Properties predicted by machine learning for real and hypothetical materials:

When aluminum silicon strontium oxynitride glass (Si/(Al+Si+Sr) = 0.4, Sr/(Al+Si+Sr) = 0.07, N/(N+O) = 0.31) is calculated with an ML model of a learned potential, the volumetric mass density is 2.97 g cm⁻³.
We ran an ML model of a learned potential on Te₀.₈₆Sb₀.₁₄ glass and found that its volumetric mass density is 6.05 g cm⁻³.
We ran an ML model of a learned potential on silicon aluminum yttrium oxynitride glass (Al/(Si+Al+Y) = 0.19, Y/(Si+Al+Y) = 0.06, N/(N+O) = 0.2) and found that its volumetric mass density is 2.69 g cm⁻³.
We ran an ML model of a learned potential on Se₀.₇₂Ga₀.₁₃Sb₀.₀₈Ge₀.₀₇ glass and found that its volumetric mass density is 4.53 g cm⁻³.
We ran an ML model of a learned potential on silicon yttrium tantalum oxynitride glass (Y/(Si+Y+Ta) = 0.39, Ta/(Si+Y+Ta) = 0.2, N/(N+O) = 0.34) and found that its volumetric mass density is 5.10 g cm⁻³.
We ran an ML model of a learned potential on Al₀.₅₁Si₀.₂₉Sc₀.₂O₁.₆₅ glass and found that its volumetric mass density is 2.85 g cm⁻³.
We ran an ML model of a learned potential on aluminum silicon yttrium oxynitride glass (Si/(Al+Si+Y) = 0.4, Y/(Al+Si+Y) = 0.08, N/(N+O) = 0.14) and found that its volumetric mass density is 2.94 g cm⁻³.
When amorphous Si81Sc11Y8 oxynitride with 6% N is calculated with an ML model of a learned potential, the volumetric mass density is 2.60 g cm⁻³.
When Se₀.₄₃As₀.₄S₀.₁Sb₀.₀₇ glass is calculated with an ML model of a learned potential, the volumetric mass density is 4.23 g cm⁻³.
We ran an ML model of a learned potential on Ge₀.₂₉Se₀.₂₉Te₀.₂₆Si₀.₁₆ glass and found that its volumetric mass density is 4.38 g cm⁻³.
We ran an ML model of a learned potential on amorphous Si18Ge13Te69 and found that its volumetric mass density is 4.73 g cm⁻³.
We ran an ML model of a learned potential on amorphous Si91Ta9 oxynitride with 16% N and found that its volumetric mass density is 2.87 g cm⁻³.
When Al₀.₄₉Si₀.₄₆Ti₀.₀₅O₁.₇₆ glass is calculated with an ML model of a learned potential, the volumetric mass density is 2.51 g cm⁻³.
When Se₀.₄Ge₀.₃₁Te₀.₂₃Ga₀.₀₆ glass is calculated with an ML model of a learned potential, the volumetric mass density is 4.77 g cm⁻³.
We ran an ML model of a learned potential on As₀.₄₃Se₀.₄₁Ge₀.₁₂S₀.₀₄ glass and found that its volumetric mass density is 4.18 g cm⁻³.
We ran an ML model of a learned potential on amorphous La40Si38Al22 oxide and found that its volumetric mass density is 4.24 g cm⁻³.